Machine-learning estimates, not calculations

Compound & Symmetry & Case & Theory & Result \\
\hline
low quartz (SiO$_2$) & - & pair made of Cu in an interstitial position and K in an interstitial position (Cu$_\text{i}$–K$_\text{i}$) & ML-predicted hybrid DFT (HSE06) & E$_{bind}$ for (Cu$_\text{i}$–K$_\text{i}$)$^{•••}$ from Cu$_\text{i}^{••}$ + K$_\text{i}^{•}$ (positive = bound) -1.35 eV \\
CdTe & F-43m & Co migration by the interstitial mechanism, zinc-blende, charge +1 & surrogate DFT (r2SCAN) & migration barrier 0.5 eV \\